# A fitted model's guesses for materials that may not exist (not simulated directly)

crystal; symmetry; method; rms Fermi velocity ⟨v_F²⟩^(1/2) [×10⁵ m/s]
Sr₃Ir₉Sn₃Zn₂; No. 189; ML-r2SCAN meta-GGA; 2.89
Sm₂MgPt₂In₃; No. 31; ML-r2SCAN meta-GGA; 4.51
Zr₄Ru₇Si₆; No. 229; ML-r2SCAN meta-GGA; 2.15
CaHgNiIn; F-43m; ML-r2SCAN meta-GGA; 7.01
Hf₆VGe₂; No. 189; ML-r2SCAN meta-GGA; 2.25
Ca₄Y₄Sc₂Zn₆In₇; No. 38; ML-r2SCAN meta-GGA; 3.30
Zr₄Ti₃Pt₂; No. 12; ML-r2SCAN meta-GGA; 2.41
La₃Co₈Al₃; No. 12; ML-r2SCAN meta-GGA; 2.33
Ta₃NbSn₂P₄; No. 139; ML-r2SCAN meta-GGA; 4.42
AuIn₃Pb₂Se₈; No. 164; ML-r2SCAN meta-GGA; 2.94
Al₆CrSi₄Mo₂; No. 194; ML-r2SCAN meta-GGA; 3.93
LaIr₃Ga₂; No. 191; ML-r2SCAN meta-GGA; 6.15